Values estimated by a neural network for known or invented materials (not simulated directly):

ML-r²SCAN with HSE06 band edges run on B3 aluminium antimonide, vanadium at the aluminum position (remark: further charges may be stable) finished: transition level above valence band (+1/0) = 0.01 eV
ML-r²SCAN with HSE06 band edges run on changchengite (IrBiS), chlorine at the sulfur position (remark: further charges may be stable) finished: transition level above valence band (+1/0) = 1.38 eV